Estimated by a model fitted to DFT

ML-r²SCAN+rVV10 run on fcc copper(110) grown on rhombohedral indium fluoride (0001) (remark: this method failed a lab check: work of separation) finished: work per unit area to separate the interface into two free surfaces = 0.86 J/m2
ML-r²SCAN+rVV10 run on yttrium(0001)/dititanium nitride (110) interface (remark: this method has passed no lab check, and failed one on pairs that react) finished: reversible work per unit area to separate the interface into two free surfaces = 2.59 J/m2
ML-r²SCAN+rVV10 run on cubic cesium auride (110) grown on orthorhombic lanthanum scandate (001) finished: work per unit area to separate the interface into two free surfaces = 0.81 J/m2
ML-r²SCAN+rVV10 run on P-62m Pd2Si(10-10) on I-42d CuBS2(110) (remark: this method failed a lab check: work of separation) finished: work per unit area to separate the interface into two free surfaces = 1.06 J/m2
ML-r²SCAN+rVV10 run on monoclinic Sr2Ru3O10(100) grown on rhombohedral zinc hexafluorostannate (01-12) (remark: this method failed a lab check: work of separation) finished: work per unit area to separate the interface into two free surfaces = 0.5 J/m2
ML-r²SCAN+rVV10 run on R-3m CdCN2(01-12) on Pnma SrCO3(101) finished: work per unit area to separate the interface into two free surfaces = 0.6 J/m2
ML-r²SCAN+rVV10 run on Fm-3m Pt(100) on F-43m GaP(100) (remark: this method failed a lab check: work of separation) finished: work per unit area to separate the interface into two free surfaces = 4.13 J/m2
ML-r²SCAN+rVV10 run on tetragonal nickel fluoride (100) grown on orthorhombic potassium peroxide (010) finished: work per unit area to separate the interface into two free surfaces = 0.48 J/m2
ML-r²SCAN+rVV10 run on tetragonal copper zinc germanium sulfide (110) grown on orthorhombic scandium(III) sulfide (001) finished: work per unit area to separate the interface into two free surfaces = 0.87 J/m2
ML-r²SCAN+rVV10 run on cubic Pd3Sn(100) grown on rhombohedral NaScO2(0001) (remark: this method failed a lab check: work of separation) finished: work per unit area to separate the interface into two free surfaces = 0.72 J/m2
ML-r²SCAN+rVV10 run on cubic trimolybdenum silicide (111) grown on orthorhombic LaOS(110) (remark: this method failed a lab check: work of separation) finished: work per unit area to separate the interface into two free surfaces = 2.1 J/m2
ML-r²SCAN+rVV10 run on tetragonal tetrapalladium sulfide (100) grown on rhombohedral barium titanate (11-20) (remark: this method failed a lab check: work of separation) finished: work per unit area to separate the interface into two free surfaces = 1.21 J/m2
ML-r²SCAN+rVV10 run on cubic Pd3Sn(110) grown on body-centered cubic sodium(111) finished: work per unit area to separate the interface into two free surfaces = 1.81 J/m2
ML-r²SCAN+rVV10 run on rhombohedral CaMgC2O6(21-34) grown on orthorhombic germanium selenide (100) finished: work per unit area to separate the interface into two free surfaces = 0.3 J/m2
ML-r²SCAN+rVV10 run on Fm-3m Pt(111) on Cmc21 MoP2(111) finished: work per unit area to separate the interface into two free surfaces = 3.68 J/m2
ML-r²SCAN+rVV10 run on L12 NbRh3(100) grown on Mn5Si3-type pentatitanium trisilicide (0001) finished: work per unit area to separate the interface into two free surfaces = 4.75 J/m2
ML-r²SCAN+rVV10 run on Cu(111) on NbC(110) (rock salt structure) (remark: this method has passed no lab check, and failed one on pairs that react) finished: reversible work per unit area to separate the interface into two free surfaces = 3.38 J/m2
ML-r²SCAN+rVV10 run on body-centered cubic tungsten(111) grown on NaCl-type potassium hydride (110) (remark: this method failed a lab check: work of separation) finished: work per unit area to separate the interface into two free surfaces = 1.38 J/m2
ML-r²SCAN+rVV10 run on cubic zirconium dodecaboride (100) grown on L12 NbRh3(100) finished: work per unit area to separate the interface into two free surfaces = 5.17 J/m2
ML-r²SCAN+rVV10 run on cubic MgPd(111) grown on hexagonal niobium diboride (10-11) finished: work per unit area to separate the interface into two free surfaces = 2.63 J/m2
ML-r²SCAN+rVV10 run on Im-3m Na(110) on Cmcm MgTi2O5(023) (remark: this method failed a lab check: work of separation) finished: work per unit area to separate the interface into two free surfaces = 0.96 J/m2
ML-r²SCAN+rVV10 run on P63/mcm Ta5N6(10-10) on P4/mbm KAlF4(001) (remark: this method failed a lab check: work of separation) finished: work per unit area to separate the interface into two free surfaces = 0.85 J/m2
ML-r²SCAN+rVV10 run on cubic titanium nitride (100) grown on tetragonal Nb4N5(100) finished: work per unit area to separate the interface into two free surfaces = 1.71 J/m2
ML-r²SCAN+rVV10 run on calcium(001)/YLF(112) interface (remark: this method failed a lab check: a work of adhesion's change between two substrates) finished: reversible work per unit area to separate the interface into two free surfaces = 0.64 J/m2